Neural-network predictions for known or invented materials (not simulated directly).

Crystal, Space group, Theory, Vibrational Helmholtz energy A_vib at 100 K [meV/atom]
orthorhombic RaTi2O5, "Cmcm, #63", ML-DFT-r2SCAN, 61.5